Machine-learning estimates, not calculations

ML-r2SCAN+rVV10 run on AlP(110) (F-43m)/Te2O5(001) (P2_1) interface finished: separation work = 1.72 J m-2
ML-r2SCAN+rVV10 run on R-3m RbDyO2(10-14) on Ibam Ba2ZnSb2(110) finished: separation work = 0.58 J m-2
ML-r2SCAN+rVV10 run on RuO2(110) (rutile structure) covered by Sr(001) (remark: this method has passed no lab check, and failed one on pairs that react) finished: ideal work of separation (W_sep) = 3.22 J m-2
ML-r2SCAN+rVV10 run on C2/m HgCdO2(11-1) on Pna21 BeSiN2(010) finished: separation work = 2.13 J m-2
ML-r2SCAN+rVV10 run on LuNiSb(110) (F-43m)/LaCrO3(001) (Pnma) interface finished: separation work = 1.79 J m-2
ML-r2SCAN+rVV10 run on ZrGe(110) (Pnma)/TiW(110) (Fd-3m) [bcc (110)] interface finished: separation work = 3.35 J m-2
ML-r2SCAN+rVV10 run on SrNbO3(100) (Pnma)/Ir(100) (Fm-3m) interface finished: separation work = 3.76 J m-2
ML-r2SCAN+rVV10 run on Ta2C(01-11) (P-3m1)/CsAu(110) (Pm-3m) interface (remark: this method failed a lab check: work of separation) finished: separation work = 1.31 J m-2